# Machine-learning estimates for known or invented materials

According to ML-HSE06, trigonal ScGeTe3 (P-31m) has a predicted band gap of 1.05 eV.
According to ML-HSE06 with spin-orbit coupling, monoclinic ZnCu2GeTe3S (Cm) has a predicted band gap of 0.42 eV.